A fitted model's guesses for real and hypothetical materials (not simulated directly).

ML-r2SCAN meta-GGA run on ScZrSbO6 in C2/c, no. 15 finished: ion-clamped dielectric constant = 4.4
ML-r2SCAN meta-GGA run on CoIr electrode on SiO2 (remark: a learned potential made the glass) finished: W_sep (unrelaxed) = 0.8 J/m²
ML-HSE06 hybrid DFT run on Cr4WF12 (1 1 0) in I4/mmm, no. 139, from the bulk band edges finished: E_vac − E_VBM = 5.5 eV
ML-r2SCAN+rVV10 with HSE06 band edges run on Rh (111)/ML ZrS3 contact (remark: this method failed a lab check) finished: n-type barrier height = 0.3 eV
ML-r2SCAN meta-GGA run on Ti8C7N in Fm-3m, no. 225 finished: plasma frequency ω_p = 4.1 eV
ML-r2SCAN meta-GGA run on Li2V3Cu6Pd14Rh3 in Amm2, no. 38 finished: G-modulus = 63 GPa
ML-r2SCAN meta-GGA run on MgSe in Fm-3m, at 300 K finished: isotopically pure lattice thermal conductivity = 10 W/m·K
ML-HSE06 hybrid DFT run on Zn5Sc18O32 in P-42m, no. 111 finished: estimated band gap = 5.0 eV
ML-r2SCAN+rVV10 run on K3Tm2TlSe2O10 in P1, no. 1 (remark: 4f levels left out) finished: estimated band gap = 3.7 eV
ML-r2SCAN meta-GGA run on Ba6AgAu2N in R-3m, no. 166 finished: plasma frequency ω_p = 1.8 eV
ML-r2SCAN with HSE06's shift run on melt-quenched amorphous Al0.55Si0.22Y0.18B0.05O0.644N0.644 (remark: a learned potential made the glass; this method failed a lab check) finished: estimated Tauc gap = 4.5 eV
ML-r2SCAN+U+rVV10 run on NiGeO3 (3 0 1) in P4/mbm, no. 127 finished: E_vac − E_VBM = 6.7 eV
ML-HSE06 hybrid DFT run on GdAl3C3 in P-6m2, no. 187 finished: estimated band gap = 0.4 eV
ML-r2SCAN meta-GGA run on Cu2GeMoO6 (1 0 1) in P-1, no. 2, from the bulk band edges finished: E_vac − E_VBM = 5.7 eV
an ML model of the study of adsorption in HSE06+D4 (starting from r2SCAN's structures) run on TiTaC2 (01-15) in R-3m, no. 166 finished: nitrogen adsorption energy E_ads at the HSE06-D4 level = -0.1 eV
ML-HSE06 with spin–orbit coupling run on InAs0.5Sb0.5/In0.625Ga0.375As on InAs0.6875Sb0.3125(001) (remark: this method failed a lab check) finished: E_v(InAs0.5Sb0.5) - E_v(In0.625Ga0.375As) = 0.1 eV
ML-r2SCAN+rVV10 run on Cs4Si4GeSbS11 (1 1 0) in C2/c, no. 15, from the bulk band edges finished: E_vac − E_VBM = 4.5 eV
ML-r2SCAN+U and HSE06 run on VNbTaO6 in P-421c finished: static dielectric constant ε_0 = 35
ML-r2SCAN meta-GGA run on BaMgSi (0 0 1) in Pnma, no. 62, from the bulk band edges finished: E_vac − E_VBM = 1.8 eV
ML-r2SCAN meta-GGA run on body-centered cubic lanthanum, dilute limit of Y doping finished: solution enthalpy referenced to the pure solute element = 0.4 eV
ML-r2SCAN meta-GGA run on Cs2KAlF6 in R-3m, no. 166 finished: isotopically pure average lattice thermal conductivity at 300 K (r2SCAN, BTE) = 1.1 W/m·K
ML-r2SCAN+rVV10 run on Fm-3m YP (100) on a Pm-3m CsPbCl3 (100) substrate (remark: this method failed a lab check) finished: W_sep = 0.7 J/m²
ML-r2SCAN+rVV10 run on Fm-3m MgO (100) on a R-3m RbSmS2 (0001) substrate (remark: this method failed a lab check) finished: W_sep = 0.1 J/m²
ML-r2SCAN meta-GGA run on La23GdO32Br8 in P4mm, no. 99 finished: formation energy = -3.5 eV per atom
ML-r2SCAN meta-GGA run on TiTl on amorphous HfSiO4 (remark: a learned potential made the glass) finished: W_sep (unrelaxed) = 0.6 J/m²
ML-r2SCAN+rVV10 run on Sr5Bi2OS in P1, no. 1 finished: estimated band gap = 1.2 eV
ML-r2SCAN meta-GGA run on HfPdAg4 in Immm, no. 71 finished: plasma frequency ω_p = 4.3 eV
ML-PBEsol+U run on Mg5Zr5O13 in P-1 (remark: without LO-TO splitting) finished: ω_max(Γ) = 663 1/cm
ML-PBE0 run on BiZr15N32 in P1, no. 1 finished: formation energy = -1.0 eV per atom
ML-HSE06 with spin–orbit coupling run on Al0.75Ga0.25N/In0.0625Al0.0625Ga0.875N on GaN(0001) (remark: this method failed a lab check) finished: E_c(In0.0625Al0.0625Ga0.875N) - E_c(Al0.75Ga0.25N) = -1.0 eV
ML-r2SCAN meta-GGA run on Y3CoNi2 in Pnma, no. 62 finished: estimated band gap = 0.0 eV
ML-r2SCAN meta-GGA run on ZrAl2Mn in F-43m, no. 216 finished: formation energy = -0.3 eV per atom